Estimated by a model fitted to DFT

Compound & Symmetry & System & Functional & Remark & Result \\
\hline
bixbyite Y2O3 & - & complex of Be in place of one Y atom and an extra, interstitial Na atom & ML-estimated HSE06 & - & neutral complex dissociation energy 5.21 eV \\
3C-SiC & F-43m & Cl on C's site next to interstitial Ni & surrogate HSE06 & shallow levels aren't counted & transition level below conduction band (+1/0) 0.02 eV \\
monoclinic HfO2 & - & Lu_Hf-Ni_Hf pair & ML-estimated HSE06 & shallow levels aren't counted & transition level above valence band (0/-1) 1 eV \\
β-Si3N4 & - & P on Si's site next to Zr on Si's site & ML-estimated HSE06 & - & fixed-charge binding energy (q = -1) 1.01 eV \\
sinoite (Si2N2O) & - & Ga substituting for Si as a nearest neighbour of Cd occupying one Si site & ML-HSE06 & shallow levels aren't counted & ε(-1/-2) − E_V 1.97 eV \\
α-Al2O3 & - & Sn on the Al site next to a K_i interstitial & ML-predicted HSE06 & - & binding energy (positive if they attract) (Sn_Al(+1) + K_i(+1) → Sn_Al–K_i(+2)) -0.32 eV \\
Ge-I & - & nearest-neighbour pair of Te on the Ge sublattice and P occupying one Ge site & surrogate HSE06 & - & stabilization energy of the pair in P_Ge(+1) + Te_Ge(+2) + e⁻ → P_Ge–Te_Ge(+2) -0.26 eV \\
h-BN & P63/mmc & C_B-Li_B pair & ML-HSE06 & - & energy lowering upon pairing, C_B(+1) + Li_B(-2) → C_B–Li_B(-1) 2.78 eV \\
TiO2 & P42/mnm & interstitial Lu atoms with charge +3, rutile & ML-predicted r2SCAN & - & diffusion barrier 1.64 eV \\
hafnon (HfSiO4) & - & vacancy on the Si sublattice paired with Cl at a site normally held by O at nearest-neighbour distance & ML-HSE06 & - & E_B (neutral) 7.83 eV \\
InGaZnO4 & P2/m & Zn at a site normally held by Ga next to the Mn-on-In substitution, an ordered alloy & ML-predicted HSE06 & shallow levels aren't counted & location of ε(0/-1) above the valence band edge 1.27 eV \\
MgO & Fm-3m & C substituting Mg and migrating via a Mg vacancy [0], rock-salt & ML-predicted r2SCAN & - & migration enthalpy 2.86 eV \\